Learned estimates of DFT results for real and hypothetical materials:

ML-DFT (r2SCAN) gives the B_Ge–Ge_B double antisite in tetragonal Ga5GeB2 in I4/mcm, No. 140 (charge: 0) a formation energy of a pair of neighbouring anti-site defects of 1.24 eV.
ML-DFT (r2SCAN) predicts that the N impurity in Pd at T = 450 K has a grain-boundary segregation free energy ΔG_seg of -0.41 eV.
ML-r²SCAN+rVV10 gives tetragonal ZnIn2Te4 in I-4, No. 82 a total (electronic + ionic) dielectric constant of 11.6.
ML-r²SCAN+rVV10 gives two-layer HfTiS4 (remark: this method failed a lab check) an interlayer separation energy of 0.291 J/m^2.
ML-r²SCAN+rVV10 with HSE06 band edges predicts that tetragonal nickel fluoride (100) deposited on silicon carbide (110) [F-43m] has a valence-band edge of NiF2 above that of SiC of -2.47 eV.
an ML model of the study of a defect (r²SCAN, against HSE06's band edges, with one trapped carrier's self-interaction removed) predicts that interstitial Cl in YAl3O6 in C2/c (remark: further charges may be stable) has a defect formation energy E_f (EF at midgap, most favorable chemical potentials) of 4.73 eV.
ML-DFT (r2SCAN) predicts that orthorhombic PrRuSn(011) in Pnma, No. 62 has a WF of 2.95 eV.
ML-r²SCAN+U gives monoclinic SrFeSi2O6 in P21/c, No. 14 (at 300 K) a lattice contribution to thermal conductivity in the isotopically pure limit of 3.23 W/m·K.
ML-DFT (r2SCAN) gives orthorhombic YCoGe2 in Cmcm, No. 63 a G-modulus of 46.8 GPa.
ML-hybrid DFT (HSE06) gives monoclinic CsFe4HC13O13 in Cc, No. 9 a predicted bandgap energy of 3.04 eV.
ML-DFT (r2SCAN) predicts that SrRuF6 in R-3m has a bulk modulus K of 64 GPa.
ML-DFT (r2SCAN) predicts that tetragonal Zn5Ge2As2O14 in P42nm, No. 102 has a G-modulus of 87 GPa.
ML-DFT (r2SCAN) predicts that orthorhombic LaAgSi2 in Cmcm, No. 63 has a G-modulus of 56 GPa.
an ML model of a dielectric-dependent hybrid + spin-orbit coupling predicts that a β-Al0.25In0.25Ga1.5O3/β-Al1.5In0.25Ga0.25O3 heterostructure, pseudomorphic on β-Al0.5Ga1.5O3(−201) (remark: this method failed a lab check) has a conduction-band edge of β-Al1.5In0.25Ga0.25O3 above that of β-Al0.25In0.25Ga1.5O3 of 0.90 eV.
ML-hybrid DFT (HSE06) gives hexagonal O9Si5 in P63/m, No. 176 a predicted bandgap energy of 5.54 eV.
ML-DFT (r2SCAN) gives tetragonal Ge4W3(107) in I4/mmm, No. 139 a WF of 4.54 eV.
ML-DFT (r2SCAN) predicts that monoclinic AgCu(SeO4)F(110) in C2/c, No. 15 (from the bulk band edges) has an ionization potential (IP) of 6.86 eV.
an ML model of a dielectric-dependent hybrid + spin-orbit coupling predicts that a β-In0.5Ga1.5O3/β-AlGaO3 heterostructure, pseudomorphic on β-Al0.75Ga1.25O3(001) (remark: this method failed a lab check) has a conduction-band edge of β-AlGaO3 above that of β-In0.5Ga1.5O3 of 1.38 eV.
ML-DFT (PBEsol) gives tetragonal BaAgAl3 in I4mm, No. 107 a predicted bandgap energy of 0.00 eV.
ML-DFT (r2SCAN) gives trigonal RbY3Sb2(20-23) in P-3m1, No. 164 a surface energy σ of 0.49 J/m^2.
ML-r²SCAN+rVV10 predicts that the iridium(001)/molybdenum disilicide (001) (molybdenum disilicide structure) interface (remark: this method failed a lab check) has a work of separation (WoS) of 5.54 J/m^2.
ML-DFT (r2SCAN) predicts that cubic ZnIn6As4Se4(110) in F-43m, No. 216 has an ionization potential (IP) of 5.38 eV.
ML-r²SCAN on a learned potential's paths predicts that Vac_Se migration in monoclinic Se2CaO3 in P21/c, No. 14 (ion charge: 1, path: the easiest) has a diffusion energy barrier of 0.89 eV.
ML-DFT (r2SCAN) predicts that a-Si0.4Mg0.36Al0.24O1.52 (remark: a learned potential made the glass) has a ΔE_form of -2.97 eV per atom.
ML-r²SCAN+U predicts that monoclinic Sn4ScMoO8 in P2/m, No. 10 has an electron band mass of 0.58 m_e.
ML-r²SCAN+rVV10 with HSE06 band edges gives Pnma PtSi(011) on P42/m La2Pd2O5(100) (remark: this method failed a lab check) a Schottky barrier to the conduction band of 0.66 eV.
ML-DFT (PBEsol) gives tetragonal Ti6Sc17Ge4Si3 in I4mm, No. 107 an E_f of -0.47 eV per atom.
ML-r²SCAN+U and HSE06 gives hexagonal RbZrVF7 in P-6, No. 174 an electronic dielectric constant of 2.24.
ML-r²SCAN with HSE06 band edges predicts that the oxygen self-interstitial (O_i) in orthorhombic Ni2HfO4 in Cmce, No. 64 (remark: further charges may be stable) has a trap level Et − Ev (+/0) of 0.69 eV.
ML-r²SCAN+rVV10 with HSE06 band edges gives cubic aluminum phosphide (100) deposited on cubic zinc gallate (110) a valence-band edge of AlP above that of ZnGa2O4 of 2.55 eV.
ML-hybrid DFT (HSE06) predicts that triclinic Ca3Mg2FeSnH8 in P-1, No. 2 has a predicted bandgap energy of 1.84 eV.
ML-DFT (r2SCAN) predicts that the a-SiO2/a-HfO2 interface with Nb–Sc oxide interlayer (cation ratio 75:25) (remark: a learned potential made the glass; this method failed a lab check; the HfO2 is largely crystalline) has a gate threshold voltage shift of -0.144 V.